Estimates, from a fitted model

Columns: ML-estimated volume per atom [Å³ per atom]; ML-estimated thermal conductivity [W/m·K]; ML-estimated Debye temperature [K]; ML-estimated bulk modulus [GPa]
Mn2Si3I6Br3F11: 26 1.10 140 14.5
NdB3H2N9O5 (Fmm2): 12.0 2.66 350 32.6
K4Zn7As7: 23 1.76 250 36.3
Tl5.52Pd0.48SeI4: 35 0.298 100 19.0
TbGa10Co2: 16.4 26.8 330 96
MoBa5O8: 18.0 1.15 290 79
HoCo6Si6: 12.5 21.1 590 190
SbIS2F6: 21 0.83 150 12.5
monoclinic K5CuSe12 (P21): 29 0.80 180 19.1
Rb4Co3NiSe2O10: 16.2 1.59 280 47.0
InIr: 16.5 33.7 230 182
AgH9SN4Cl: 10.3 0.84 260 19.5
Rb2TaCu2S4: 24 1.23 210 27.8
HgW0.25Mo0.75O4: 13.6 1.62 230 81
GeIrPt: 14.8 6.3 240 244
Li6MnSe4: 19.5 3.01 310 38.8
tetragonal TlMn2O2 (I4/mmm): 15.0 5.1 240 69
Zr0.74Sc0.26O1.9434: 11.5 3.18 580 179
Ta3Te9C6Br17: 30 1.11 120 13.7
Cr4Rh: 12.7 9.8 470 183
HfB4Rh3: 10.5 14.7 460 261
SnOsSi: 17.3 15.0 340 173
Cd2Cu2Si4Pd3: 15.2 35.2 300 125
Ti3Al2CuN: 13.4 5.9 570 169
KV2P3Zr12: 20 6.8 320 110
hexagonal HoS2In (P63/mmc): 25 1.46 220 46.2
Ca3Ge8Au4: 20 17.9 220 80
Rb2Nd2Ga2O7: 15.9 1.94 350 89
SrHGaGe: 19.6 4.12 330 50.0
Na8Be5B6O18: 10.4 2.91 560 65
ZnP2Se2S2F2: 22 1.48 180 15.9
Sr10AlNO2: 33 0.79 210 30.8